Values estimated by a neural network for real and hypothetical materials (not calculations).

With ML-r2SCAN+rVV10, we obtain for TiSn7Te9Se3 (space group Imm2) a volume-normalised absorption cross-section of a small spherical particle in water over 400–700 nm of 11.0 μm²/μm³.
Calculations on Nb12PtGa3 (space group Pmmm) with ML-r²SCAN yield a volume-normalised absorption cross-section of a small spherical particle in water over 400–700 nm of 11.1 μm²/μm³.
Calculations on InCoCuZn (space group F-43m) with ML-r²SCAN yield a volume-normalised absorption cross-section of a small spherical particle in water over 400–700 nm of 17.7 μm²/μm³.
With ML-r²SCAN, we obtain for Ca2CuRhNi2 (space group Pmmm) a volume-normalised absorption cross-section of a small spherical particle in water over 400–700 nm of 18.0 μm²/μm³.